Machine-learning estimates for possibly hypothetical materials

Sc3Si3BiPt (space group Pmm2), scandium interstitial migration, path: the easiest by ML-r2SCAN on a learned potential's paths => migration energy barrier 0.87 eV
InY3P (space group Pnma), phosphorus vacancy diffusion, path: the easiest by ML-r2SCAN+rVV10 on a learned potential's paths => migration energy barrier 2.33 eV
LiYOSe (space group P4/nmm), Se migration by the vacancy mechanism, charge: 3, path: the easiest by ML-r2SCAN on a learned potential's paths => migration energy barrier 1.38 eV
CdBeTe2 (space group Pmc2_1), beryllium interstitial migration, ion charge: 2, path: the easiest by ML-r2SCAN+rVV10 on a learned potential's paths => migration energy barrier 0.51 eV
InSn2As (space group I-42d), arsenic vacancy diffusion, path: the easiest by ML-r2SCAN on a learned potential's paths => migration energy barrier 1.52 eV
Ru3Ni6Co2InSr4 (space group P2/m), cobalt vacancy diffusion, path: the easiest by ML-r2SCAN on a learned potential's paths => migration energy barrier 1.54 eV
Y3PoPd2 (space group R3m), yttrium interstitial migration, path: the easiest by ML-r2SCAN on a learned potential's paths => migration energy barrier 0.71 eV
Hg2Ti2SrO7 (space group Pmmm), strontium interstitial migration, ion charge: 2, path: the easiest by ML-r2SCAN on a learned potential's paths => migration energy barrier 1.14 eV
Rh2CoZr (space group P4/mmm), zirconium vacancy diffusion, path: the easiest by ML-r2SCAN on a learned potential's paths => migration energy barrier 1.73 eV
ZnSeS2 (space group Ama2), zinc interstitial migration, ion charge: 1, path: the easiest by ML-r2SCAN on a learned potential's paths => migration energy barrier 0.52 eV
KLiMgTe2 (space group P2/m), K migration by the vacancy mechanism, charge: 2, path: the easiest by ML-r2SCAN+rVV10 on a learned potential's paths => migration energy barrier 0.61 eV
ScMg (space group Pm-3m), Mg migration by the interstitial mechanism, path: the easiest by ML-r2SCAN on a learned potential's paths => migration energy barrier 0.12 eV
Am3RuS6 (space group R3), sulfur interstitial migration, path: the easiest by ML-r2SCAN on a learned potential's paths => migration energy barrier 0.45 eV
CuBe2 (space group P6222), Be migration by the interstitial mechanism, path: the easiest by ML-r2SCAN on a learned potential's paths => migration energy barrier 0.14 eV
LuVO4 (space group P2/c), Lu migration by the vacancy mechanism, charge: 3, path: the easiest by ML-r2SCAN on a learned potential's paths => migration energy barrier 2.57 eV
ScCuCsS3 (space group Cmcm), sulfur vacancy diffusion, path: the easiest by ML-r2SCAN on a learned potential's paths => migration energy barrier 0.90 eV
Li2Fe (space group P4/nmm), Fe migration by the vacancy mechanism, path: the easiest by ML-r2SCAN on a learned potential's paths => migration energy barrier 0.80 eV
rock-salt NiO, oxygen vacancy diffusion, ion charge: -2, path: the easiest by ML-r2SCAN+U on a learned potential's paths => migration energy barrier 2.76 eV
Au3Ba (space group P6_3/mmc), gold interstitial migration, path: the easiest by ML-r2SCAN on a learned potential's paths => migration energy barrier 0.26 eV
Mg2Ag3SbO6 (space group R-3c), antimony vacancy diffusion, ion charge: 2, path: the easiest by ML-r2SCAN+U on a learned potential's paths => migration energy barrier 2.25 eV
ZnRbP (space group P-6m2), phosphorus vacancy diffusion, path: the easiest by ML-r2SCAN on a learned potential's paths => migration energy barrier 1.42 eV
BeCd3Se4 (space group I-42m), cadmium interstitial migration, ion charge: 2, path: the easiest by ML-r2SCAN on a learned potential's paths => migration energy barrier 0.50 eV
CuCrTiSe4 (space group Imma), Cu migration by the interstitial mechanism, path: the easiest by ML-r2SCAN on a learned potential's paths => migration energy barrier 0.18 eV
CsHIBr (space group Pm), bromine vacancy diffusion, ion charge: -1, path: the easiest by ML-HSE06 on a learned potential's paths => migration energy barrier 0.27 eV